Rough figures, taken from calculations and perturbed at random.

We consider Nb4AlC3(0001) [P63/mmc] deposited on CaF2(110) [Fm-3m] (remark: this method failed a lab check: a barrier's change between two metals on one substrate), for which the approximate r²SCAN+rVV10 with HSE06 band edges hole barrier is 6.9 eV.
For the segregation energy (from the interior of Si) for Bi_Ge or Bi_Si at the Si0.5Ge0.5/Si(001) interface (at a coverage of 1.69 × 10¹⁴ atoms cm⁻²) (remark: the alloy is an ordered stand-in), the approximate HSE06 hybrid DFT value is about 0.01 eV.
The approximate HSE06 hybrid DFT prediction for the transition level below conduction band (-1/-3) of the Ge-O pair (Ge_Si–O_N) in β-silicon nitride (P63/m, No. 176) (remark: the host may rearrange around Ge_Si–O_N(-3); some electrons of Ge_Si–O_N(-3) may be the host's own) is 0.0 eV.
Modelling Al on Si's site next to N on O's site in Si2N2O (Cmc21) with approximate PBE0, one finds that the binding energy (positive if they attract) (Al_Si(-1) + N_O(0) → Al_Si–N_O(-1)) is about -0.31 eV.
Approximate r2SCAN meta-GGA predicts the migration barrier (in all three dimensions) for N interstitial migration in cubic nickel disilicide (NiSi2) (Fm-3m, No. 225, fluorite-type) (remark: The final single points moved r2SCAN's barrier by +0.14 eV, so it depends on the k-points, or on which electronic state a run finds) to be 0.42 eV.
In the approximate r²SCAN+rVV10 with HSE06 band edges description of MoTeSe/MoTe2 bilayer, the electron barrier from the lower sheet into the upper is about -0.6 eV.
The short answer is that the approximate HSE06 + spin-orbit coupling hole barrier from the first layer into the second for the GaAs/AlGaAs (Al fraction 0.8125) heterojunction on In0.5Ga0.5P(001) is about 0.66 eV.
Entry for Pt migration by the interstitial mechanism in BeO (P63mc, wurtzite, charge 0): approximate HSE06 hybrid DFT migration barrier (within the (0 0 1) plane) = about 0.68 eV.
According to approximate r²SCAN+rVV10 with HSE06 band edges, the hole barrier for Pnma NiGe(101) on P42/mnm GeO2(110) (remark: this method failed a lab check: a barrier's change between two metals on one substrate) equals 2.7 eV.
The table lists the approximate HSE06 hybrid DFT metastable transition level above valence band (-1/-2) for the Cl-N pair (Cl_Te–N_Te) in sphalerite zinc telluride (remark: the host may rearrange around Cl_Te–N_Te(-2)) as about 2.07 eV.
